Estimates, from a fitted model

# ML-estimated band gap [eV]; ML-estimated thermal conductivity [W/(cm K)]; ML-estimated bulk modulus [GPa]
CuSnGeSe4, 1.0 0.0105 34
CrSb(SeO4)2, 2.9 0.0271 50
ScMnO2, 2.7 0.094 140
orthorhombic Y4Mo0.12W3.88O11 [Pbam], 0.56 0.0418 170
AgTeP2H8N7O2, 3.4 0.0100 24
Ag2Ga2SnSe6, 1.7 0.0062 36
In0.91Ga0.09N, 1.1 0.339 130
Cu0.645Ga0.615Ge0.228Sn0.152S2, 2.0 0.0190 56